ML-HSE06 predicts that N on S's site in BaTeS3 in Pnma (remark: further charges may be stable) has a donor level (+/0) above E<sub>v</sub> of 0.92 eV.
ML-r2SCAN+rVV10 with HSE06 band edges gives Pmn2<sub>1</sub> Cu<sub>2</sub>MgSiSe<sub>4</sub>(010) deposited on P4<sub>2</sub>/nmc ZrO<sub>2</sub>(101) a band offset VBM(Cu<sub>2</sub>MgSiSe<sub>4</sub>) − VBM(ZrO<sub>2</sub>) of 3.06 eV.
ML-r2SCAN gives La6SiO12 in R-3 a modulus of rigidity of 44.9 GPa.
ML-r2SCAN predicts that Al2 Co8 Ni3 Y6 Zr2 in P1, No. 1 has an estimated band gap of 0.00 eV.
ML-r2SCAN predicts that Ge4 V3 Y2 in P2<sub>1</sub>/c, No. 14 (remark: without LO-TO splitting) has a maximum zone-center phonon frequency (no LO-TO splitting) of 301 1/cm.
ML-RPBE predicts that Nd3 Ni7 P2(10-12) in P6<sub>3</sub>/mmc, No. 194 has an E<sub>ad</sub> of C using RPBE of 1.83 eV.
ML-r2SCAN+rVV10 gives amorphous Si16Ag24Te60 (remark: a learned potential made the glass) a Young's modulus of 31.2 GPa.
ML-DD-RSH-CAM gives Se on As's site in RaThAs2 in R-3m (remark: further charges may be stable) a donor level (+/0) above E<sub>v</sub> of 0.71 eV.
ML-r2SCAN predicts that amorphous As45Ge26Te20S9 (remark: a learned potential made the glass) has a static dielectric constant of 19.0.
ML-r2SCAN gives Ir14 Nb7 V1 Zr4(20-25) in R-3m, No. 166 a vacuum work function of 4.20 eV.
ML-r2SCAN gives an isolated Zn solute atom in Sn in Fd-3m, No. 227 a heat of solution ΔH<sub>sol</sub> from the pure element of 0.50 eV.
ML-HSE06 + spin-orbit coupling predicts that the In<sub>0.125</sub>Ga<sub>0.875</sub>P/In<sub>0.25</sub>Al<sub>0.75</sub>P heterojunction, pseudomorphic on In<sub>0.0625</sub>Al<sub>0.9375</sub>P(001) (remark: this method failed a lab check) has a band offset VBM(In<sub>0.125</sub>Ga<sub>0.875</sub>P) − VBM(In<sub>0.25</sub>Al<sub>0.75</sub>P) of 0.37 eV.
ML-r2SCAN+rVV10 gives HgAs2 in P63/mmc (remark: without LO-TO splitting) a maximum zone-center phonon frequency (no LO-TO splitting) of 287 1/cm.
ML-r2SCAN gives Ba and Lu on each other's sites in LiBaLuO3 in Cmcm (charge: 0) an E<sub>f</sub> (close antisite pair) of 2.88 eV.
ML-r2SCAN+rVV10 with HSE06 band edges predicts that Pm-3m CsAu(100) deposited on I4/mmm Bi<sub>2</sub>O<sub>2</sub>Se(101) has a band offset VBM(CsAu) − VBM(Bi<sub>2</sub>O<sub>2</sub>Se) of 0.23 eV.
ML-r2SCAN predicts that glassy La<sub>0.56</sub>Te<sub>0.44</sub> (remark: a learned potential made the glass) has a static dielectric constant of 21.7.
ML-r2SCAN predicts that Ca1 Hg1 O7 Sr1 Zn4(001) in P-1, No. 2 has a surface energy γ of 0.76 J m-2.
ML-r2SCAN with HSE06 band edges gives Ta on AlN(10-10) (remark: this method failed a lab check) an E<sub>c</sub> − E<sub>F</sub> at the interface of 2.49 eV.
an ML model of the study of adsorption in HSE06 (starting from r2SCAN+rVV10's structures) predicts that Ag3 La1 Sn2(011) in Immm, No. 71 has a ΔE_S* (HSE06) of -1.48 eV.
ML-r2SCAN with HSE06 band edges predicts that Nb3Te on InGaAs2(001) (remark: this method failed a lab check) has an E<sub>c</sub> − E<sub>F</sub> at the interface of -0.05 eV.
an ML model of the study of a defect (r2SCAN, against HSE06's band edges, with one trapped carrier's self-interaction removed) gives H<sub>i</sub> in O2 Ra1 Sr1 in R-3m, No. 166 (remark: further charges may be stable) a ΔE<sub>f</sub> of the defect at midgap under optimal growth conditions for its formation of 0.41 eV.
ML-r2SCAN+rVV10 gives amorphous Sc66Si34 oxide (remark: a learned potential made the glass) a dens. of 3.31 g/cm3.
ML-r2SCAN gives Al13 Mg16 in I-43m, No. 217 an estimated band gap of 0.00 eV.
ML-r2SCAN gives Fe<sub>Ga</sub> in Ga2 O3 in C2/m, No. 12 (remark: further charges may be stable) an acceptor level (0/−) above E<sub>v</sub> of 3.92 eV.
ML-HSE06 gives Be15 Cr1 O16 in Cm, No. 8 an ε<sub>∞</sub> of 3.04.
ML-r2SCAN+rVV10 predicts that glassy SnSiO<sub>x</sub> (Sn:Si = 87:13) (remark: a learned potential made the glass) has a ΔE<sub>form</sub> of -1.86 eV/atom.
ML-r2SCAN+rVV10 with HSE06 band edges gives S<sub>i</sub> in Ba3 S5 Ti1 in I4/mcm, No. 140 (remark: further charges may be stable) a donor level (+/0) above E<sub>v</sub> of 0.26 eV.
ML-r2SCAN with HSE06 band edges gives Pr<sub>La</sub> in La2 O3 in P-3m1, No. 164 (growth conditions most conducive to defect formation) (remark: further charges may be stable) a formation energy for E<sub>F</sub> in the middle of the band gap of 0.21 eV.
ML-r2SCAN predicts that Ba6In2W3O18 in R-3m has a total (electronic + ionic) dielectric constant of 26.7.
an ML model of the study of adsorption in HSE06+D4 (starting from r2SCAN's structures) gives the (001) surface of Ga8Zr33F30 in P-1 a HSE06+D4 adsorption energy of hydrogen of -0.60 eV.
ML-r2SCAN+rVV10 predicts that Fm-3m Xe(111)/R-3 CaSnO<sub>3</sub>(01-12) (remark: this method failed a lab check) has a work of interfacial separation of 0.21 J m-2.
ML-r2SCAN+rVV10 predicts that amorphous Ge14Ga8Te71Se7 (remark: a learned potential made the glass) has a Young's modulus of 20.6 GPa.